## amorphous ZrO₂ covered by CrZr
ML-r2SCAN results
remark: a learned potential made the glass; this method failed a lab check
effective work function: 3.70 eV

## amorphous SiO₂ covered by Ni₃Bi
ML-r2SCAN results
remark: a learned potential made the glass; this method failed a lab check
effective work function: 4.08 eV

## amorphous SiO₂ covered by largely disordered CaCd
ML-r2SCAN results
remark: a learned potential made the glass; this method failed a lab check
effective work function: 3.02 eV

## amorphous SiO₂ covered by Zr₃W
ML-r2SCAN results
remark: a learned potential made the glass; this method failed a lab check
effective work function: 3.60 eV

## amorphous ZrO₂ covered by largely disordered Y₃Tl, with 2 interfacial O atoms per nm²
ML-r2SCAN results
remark: a learned potential made the glass; this method failed a lab check
effective work function: 3.46 eV

## amorphous HfSiO₄ covered by OsRu
ML-r2SCAN results
remark: a learned potential made the glass; this method failed a lab check
effective work function: 4.67 eV

## amorphous ZrO₂ covered by crystalline Nb₃WC₄
ML-r2SCAN results
remark: a learned potential made the glass; this method failed a lab check
effective work function: 4.05 eV

## amorphous HfSiO₄ covered by crystalline TiWC₂
ML-r2SCAN results
remark: a learned potential made the glass; this method failed a lab check
effective work function: 4.43 eV

## Re3Pt on amorphous SiO2
ML-r2SCAN results
remark: a learned potential made the glass; this method failed a lab check
effective work function: 4.55 eV

## amorphous Al₂O₃ covered by largely disordered Ta₃Tl, with 2 interfacial O atoms per nm²
ML-r2SCAN results
remark: a learned potential made the glass; this method failed a lab check
effective work function: 3.94 eV

## amorphous HfO₂ covered by Ni₃La
ML-r2SCAN results
remark: a learned potential made the glass; this method failed a lab check
effective work function: 3.50 eV

## amorphous HfO₂ covered by Ta₃Ni
ML-r2SCAN results
remark: a learned potential made the glass; this method failed a lab check
effective work function: 3.78 eV

## Ir3Ta on amorphous Al2O3
ML-r2SCAN results
remark: a learned potential made the glass; this method failed a lab check
effective work function: 4.66 eV

## amorphous HfSiO₄ covered by Rh₃Mg
ML-r2SCAN results
remark: a learned potential made the glass; this method failed a lab check
effective work function: 4.21 eV

## amorphous SiO₂ covered by Ti₃Be
ML-r2SCAN results
remark: a learned potential made the glass; this method failed a lab check
effective work function: 3.74 eV

## Ba3Sb on amorphous SiO2
ML-r2SCAN results
remark: a learned potential made the glass; this method failed a lab check
effective work function: 2.79 eV